Estimates from a network trained on simulations for known or invented materials (not simulated directly).

AlP0.9375Sb0.0625/In0.5Ga0.5As0.875Sb0.125 on In0.625Ga0.375P(001) by ML-HSE06 + spin-orbit coupling (remark: this method failed a lab check) => valence band offset Ev(AlP0.9375Sb0.0625) − Ev(In0.5Ga0.5As0.875Sb0.125) -0.91 eV
Ti3NbCuO8 (R-3m) by ML-r²SCAN+U => formation energy -2.82 eV/atom
VLi2Al3 (P4/mmm) by ML-DFT (r2SCAN) => ħω_p 3.36 eV
Y3NiRu2(001) (P4/mmm) by ML-DFT (r2SCAN) => energy of nitrogen adsorption with the regularized-restored SCAN (r²SCAN) functional -2.05 eV
In0.25Al0.125Ga0.625As/In0.75Al0.25As0.3125P0.6875, (001) orientation, at the in-plane lattice constant of Si0.375Ge0.625 by ML-HSE06 + spin-orbit coupling (remark: this method failed a lab check) => valence band offset Ev(In0.25Al0.125Ga0.625As) − Ev(In0.75Al0.25As0.3125P0.6875) 0.32 eV
Be5Se4S (I-4m2) by ML-hybrid DFT (HSE06) => predicted E_gap 3.45 eV
Ca6Ir2Pt (P-3) by ML-DFT (r2SCAN) => ħω_p 2.30 eV
Ba3As2P (P-62m) by ML-r²SCAN and r²SCAN+rVV10 => high-frequency dielectric constant 7.26
Li3ScBi2(0001) (P-3m1) by ML-DFT (r2SCAN) => electron work function 2.90 eV
praseodymium dodecaboride (Fm-3m) by ML-r²SCAN, quasi-harmonic to first order => r²SCAN orientation-averaged coefficient of linear thermal expansion at room temperature 4.2 ×10⁻⁶ K⁻¹
Mg15ZnS16 (P-42m) by ML-r²SCAN+rVV10 => average linear thermal expansivity at room temperature 4.9 ×10⁻⁶ K⁻¹
SrHgSn (P63/mmc), (10-11) surface by ML-DFT (r2SCAN) => electron work function 3.01 eV
SrMgSn2O6 (P42/nmc), Ca on the Sn site by ML-hybrid DFT (HSE06) (remark: further charges may be stable) => (0/-) charge transition level above the VBM 0.83 eV
KNdS2(0001) (R-3m) on top of Bi4Si3O12(110) (I-43d) by ML-r²SCAN+rVV10 (remark: this method failed a lab check) => work of separation 0.61 J/m²
Sn (Fd-3m), dilute Mn solute by ML-DFT (r2SCAN) => dissolution energy from the elemental solute 1.18 eV
largely disordered CaMo deposited on SiO2 by ML-DFT (r2SCAN) (remark: a learned potential made the glass) => unrelaxed work of separation 3.23 J/m²